ML-r2SCAN+rVV10 with HSE06 band edges gives N substituting for As (N_As) in Ba2Sr3As4 [#14] (in the growth limit that most favours this defect) (remark: further charges may be stable) a formation energy for EF in the middle of the band gap of 1.80 eV.
ML-r2SCAN with HSE06 band edges gives Al on Mg's site in MgGeO3 [Pbca] (in the growth that favours it most) (remark: further charges may be stable) a formation energy for EF in the middle of the band gap of -0.56 eV.
ML-r2SCAN with HSE06 band edges predicts that interstitial Co in KSbF4 [Pmmn] (in the growth that favours it most) (remark: further charges may be stable) has a formation energy for EF in the middle of the band gap of 2.05 eV.
ML-r2SCAN with HSE06 band edges predicts that an O self-interstitial (O_i) in Sr3Al2O6 [#139] (in the growth limit that most favours this defect) (remark: further charges may be stable) has a formation energy for EF in the middle of the band gap of 0.86 eV.
ML-r2SCAN with HSE06 band edges gives a F self-interstitial (F_i) in NpBr4F [#87] (in the growth limit that most favours this defect) (remark: further charges may be stable) a formation energy for EF in the middle of the band gap of 1.10 eV.
ML-r2SCAN+rVV10 with HSE06 band edges gives Mg substituting for In (Mg_In) in InSb [#186] (in the growth limit that most favours this defect) (remark: further charges may be stable) a formation energy for EF in the middle of the band gap of 0.34 eV.
ML-r2SCAN with HSE06 band edges predicts that Si substituting for O (Si_O) in Sn2O(SO4) [#114] (in the growth limit that most favours this defect) (remark: further charges may be stable) has a formation energy for EF in the middle of the band gap of 5.88 eV.
an ML model of the study of a defect (r2SCAN+rVV10, against HSE06's band edges) gives Te substituting for Br (Te_Br) in ordered Sr0.25Ca0.75Br2 [#166] (remark: further charges may be stable) a defect formation energy at mid-gap under the most favorable growth conditions of 1.31 eV.
ML-r2SCAN with HSE06 band edges gives Bi substituting for P (Bi_P) in ordered CdSn0.5Si0.5P2 [#82] (in the growth limit that most favours this defect) (remark: further charges may be stable) a formation energy for EF in the middle of the band gap of 1.29 eV.
ML-r2SCAN+rVV10 with HSE06 band edges gives an interstitial H atom (H_i) in Se [#8] (in the growth limit that most favours this defect) (remark: further charges may be stable) a formation energy for EF in the middle of the band gap of 1.47 eV.
an ML model of the study of a defect (r2SCAN+rVV10, against HSE06's band edges, with one trapped carrier's self-interaction removed) gives Zr substituting for Y (Zr_Y) in zircon-type YVO4 (remark: further charges may be stable) a defect formation energy at mid-gap under the most favorable growth conditions of -0.85 eV.
ML-r2SCAN+rVV10 with HSE06 band edges gives Li substituting for Mg (Li_Mg) in Cu2MgSiTe4 [#121] (in the growth limit that most favours this defect) (remark: further charges may be stable) a formation energy for EF in the middle of the band gap of -0.22 eV.
an ML model of the study of a defect (r2SCAN, against HSE06's band edges) gives an interstitial H atom (H_i) in Ca3Ga4O9 [#35] (remark: further charges may be stable) a defect formation energy at mid-gap under the most favorable growth conditions of 0.04 eV.
ML-r2SCAN+rVV10 with HSE06 band edges predicts that interstitial S in KLiS [P4/nmm] (in the growth that favours it most) (remark: further charges may be stable) has a formation energy for EF in the middle of the band gap of 1.48 eV.
ML-r2SCAN with HSE06 band edges gives a vacant Ga site (Va_Ga) in Ga2O3 [#167] (in the growth limit that most favours this defect) (remark: further charges may be stable) a formation energy for EF in the middle of the band gap of 4.68 eV.
ML-r2SCAN with HSE06 band edges predicts that Hf on La's site in LaY7O12 [C2/c] (in the growth that favours it most) (remark: further charges may be stable) has a formation energy for EF in the middle of the band gap of -1.44 eV.
ML-r2SCAN+rVV10 with HSE06 band edges gives B substituting for Sn (B_Sn) in ordered Mg0.5Hg0.5SnAs2 [#82] (in the growth limit that most favours this defect) (remark: further charges may be stable) a formation energy for EF in the middle of the band gap of 1.96 eV.
an ML model of the study of a defect (r2SCAN, against HSE06's band edges) predicts that interstitial Zn in BeZnGe2As4 [I-4] (remark: further charges may be stable) has a defect formation energy at mid-gap under the most favorable growth conditions of 2.86 eV.
ML-r2SCAN with HSE06 band edges gives As substituting for Sn (As_Sn) in MgSn2O3 [#62] (in the growth limit that most favours this defect) (remark: further charges may be stable) a formation energy for EF in the middle of the band gap of 1.26 eV.
ML-r2SCAN with HSE06 band edges predicts that Fe on Hf's site in Hf2N2Se [P63/mmc] (in the growth that favours it most) (remark: further charges may be stable) has a formation energy for EF in the middle of the band gap of 2.55 eV.
ML-r2SCAN with HSE06 band edges gives Zn vacancy in Zn2V2O7 [C2/c] (in the growth that favours it most) (remark: further charges may be stable) a formation energy for EF in the middle of the band gap of 2.56 eV.
ML-r2SCAN+rVV10 with HSE06 band edges gives a Th self-interstitial (Th_i) in Th2HfTaON5 [#7] (in the growth limit that most favours this defect) (remark: further charges may be stable) a formation energy for EF in the middle of the band gap of 5.85 eV.
ML-r2SCAN with HSE06 band edges gives Co on In's site in Sc3InS6 [R3] (in the growth that favours it most) (remark: further charges may be stable) a formation energy for EF in the middle of the band gap of 0.93 eV.
ML-r2SCAN with HSE06 band edges predicts that interstitial O in NbH28C23NO5 [C2/m] (in the growth that favours it most) (remark: further charges may be stable) has a formation energy for EF in the middle of the band gap of 1.89 eV.
ML-r2SCAN with HSE06 band edges predicts that Ni substituting for Co (Ni_Co) in CoTe2O5 [#60] (in the growth limit that most favours this defect) (remark: further charges may be stable) has a formation energy for EF in the middle of the band gap of 0.55 eV.
ML-r2SCAN with HSE06 band edges predicts that interstitial O in Na4SnO4 [P-1] (in the growth that favours it most) (remark: further charges may be stable) has a formation energy for EF in the middle of the band gap of 1.81 eV.
ML-r2SCAN+rVV10 with HSE06 band edges predicts that an As-on-Hg antisite defect (As_Hg) in HgAs2 [#92] (in the growth limit that most favours this defect) (remark: further charges may be stable) has a formation energy for EF in the middle of the band gap of 0.81 eV.
ML-r2SCAN with HSE06 band edges gives a Sb-on-Ba antisite defect (Sb_Ba) in Ba5In2Sb6 [#55] (in the growth limit that most favours this defect) (remark: further charges may be stable) a formation energy for EF in the middle of the band gap of 1.28 eV.
ML-r2SCAN+rVV10 with HSE06 band edges gives C substituting for Sb (C_Sb) in MgGeSb2 [#122] (in the growth limit that most favours this defect) (remark: further charges may be stable) a formation energy for EF in the middle of the band gap of 2.40 eV.
ML-r2SCAN+rVV10 with HSE06 band edges predicts that an interstitial B atom (B_i) in ordered Mg0.25Hg0.25Zn0.5Se [#121] (in the growth limit that most favours this defect) (remark: further charges may be stable) has a formation energy for EF in the middle of the band gap of 3.19 eV.
ML-r2SCAN+rVV10 with HSE06 band edges predicts that an interstitial H atom (H_i) in ordered Hg0.75Cd0.25S [#31] (in the growth limit that most favours this defect) (remark: further charges may be stable) has a formation energy for EF in the middle of the band gap of 0.54 eV.
ML-r2SCAN with HSE06 band edges predicts that an interstitial H atom (H_i) in CuScS2 [#160] (in the growth limit that most favours this defect) (remark: further charges may be stable) has a formation energy for EF in the middle of the band gap of 1.88 eV.